Surrogate-model predictions for real and hypothetical materials.

Tm2TiSi5Ni2Pd (space group C2/m)
functional: ML-r²SCAN
elastic stiffness constant C44: 86.0 GPa

BiYO4 (space group P2/c)
functional: ML-r²SCAN
F_vib including zero-point energy at 100 K: 57.9 meV per atom

BaRhSi2P3 (space group P21/m)
functional: ML-r²SCAN
Frohlich constant for electrons: 0.52

K2PdF6 (space group Fm-3m)
functional: ML-r²SCAN shifted to the HSE06 gap
ideal PCE at 0.5 μm absorber thickness (direct transitions only): 0.0 %